All values below are estimates from a machine-learned model of what the named method would give, not calculations or measurements. Some random noise has been added.

In ML-r2SCAN, the relaxed work of separation (cost per unit area of detaching the film, with the impurity on the more favourable face) associated with the Cu(111)-on-Si-ended W5Si3-type W5Si3(110) interface carrying 4.5e14 F atoms per square centimetre (remark: not checked against measurements) is 1.0 J/m2.
Applied to Sb on a host lattice site at the ZrSi2 (C49)/SiGe(001) interface (remark: an idealized interface), ML-r2SCAN gives the segregation energy (minimum dopant energy over interface sites minus its energy within the semiconductor) as -1.01 eV.
For reference, the ML-HSE06 neutral-pair binding energy for a single Mn interstitial taken up by the Ge vacancy in germanium is 3.3 eV.
For Si at a site normally held by O adjacent to N occupying one O site in GeO2 (P3121) (remark: all defects neutral), the pairwise binding energy at the ML-HSE06 level of theory is about 2.1 eV.
The ML-HSE06 value of the binding energy (neutral pair relative to its separate neutral parts, positive if bound) for a defect pair in Si with the Zn_Si substitutional defect next to a single Al atom replacing Si is 0.5 eV.
This section concerns Ce(001) on TaSi2(10-11) (C40 structure) with Al at 11.7 atoms per nm² between them (remark: this method has passed no lab check, and failed one on pairs that react), whose relaxed separation work in ML-r2SCAN+rVV10 is about 2.9 J/m2.
Note that the ML-r2SCAN energy of segregation (dopant at the optimal interface site minus dopant in the semiconductor) for TaGe2 on Ge(110) with a single Zn interstitial at the interface (remark: an idealized interface) is -2.0 eV.
With ML-HSE06, the pair stabilization energy (energy saved by combining two neutral defects into a neutral complex) for F on the O sublattice as a nearest neighbour of Au occupying one Zn site in wurtzite ZnO is about 3.0 eV.
With exchange and correlation described by ML-r2SCAN+rVV10, the relaxed work of separation for Pt(111)/Al2SiO5(001) (andalusite structure) with 0.18 ML of O between film and substrate (remark: this method failed a lab check: a work of adhesion's change between two substrates) is 1.0 J/m².
Next is an interface between Pd2Ge and Si(111) containing a single F interstitial (remark: an idealized interface), where ML-r2SCAN puts the dopant segregation energy (best interface site relative to the semiconductor interior, negative if the interface is preferred) at -0.14 eV.
We consider an interface between ScSi and SiGe(001) containing Bi at a site normally held by Si (remark: an idealized interface), for which the ML-r2SCAN best-site segregation energy (interface minus semiconductor interior) is about -0.6 eV.
